Estimates, from a fitted model

Columns: ML-estimated band gap [eV]; ML-estimated energy of formation [eV/atom]
As3Cs3Na2Sn | 0.76 -0.59
Zr0.18Si2.82N4 | 4.9 -1.3
Cs3Sb2Br1.62I7.38 | 2.0 -1.0
Br5RbSr2 (I4/mcm, No. 140) | 5.9 -2.4
B0.9Tl0.1N | 3.7 -1.1
TaNiSe4 | 0.53 -0.63
Cs4HgSe3.2S0.8HO0.5 | 1.8 -1.0
Sr5Sn2P6 | 1.0 -1.0
Bi1.7Sb0.3Te2S | 0.26 -0.21
Cu2ZnSn0.17Ge0.83S4 (I-4) | 2.0 -0.59
N2TeSeOCl2 | 2.6 -0.22
Sc0.3Ga0.7N | 3.6 -1.1
Sr4AlAgS6 | 3.2 -1.9
LuTe2Tl | 1.0 -1.1
B6IInNa8O14 | 4.4 -2.4
SiYTe3 | 1.2 -0.9
NaO6PrSe2 | 4.7 -2.0
O2ScTl | 2.5 -2.6
CdRb2S8Sb4 | 2.0 -0.62
CrSe0.7S0.3F (Pmmn) | 1.5 -1.7
CuOPrSe | 2.7 -2.1
YH3C3O6 | 5.5 -1.6
K0.8Rb0.2LiTe | 2.9 -1.2
Na2Al1.97Zr0.03SnS6 | 2.8 -1.2